ordered Mo0.5W1.5N2O9 (P21); ML-HSE06 hybrid DFT; static dielectric constant κ 8.7
LaFeO3 (Pm-3m); ML-r2SCAN meta-GGA; static dielectric constant κ 79
Sc3AsO7 (Pnma); ML-r2SCAN, with HSE06's ε∞; static dielectric constant κ 21.3
LiTa3Ir4Sb4 (I-42m); ML-r2SCAN meta-GGA; static dielectric constant κ 22.5
Ga4SnSe8 (R3m); ML-HSEsol; static dielectric constant κ 13.6
AgGa2AsSe2 (I-4m2); ML-r2SCAN meta-GGA; static dielectric constant κ 12.1
NdSn22SbS48 (Cmm2); ML-r2SCAN, with PBEsol's ε∞; static dielectric constant κ 14.7
LiInCr4O8 (F-43m); ML-r2SCAN+U and HSE06; static dielectric constant κ 9.5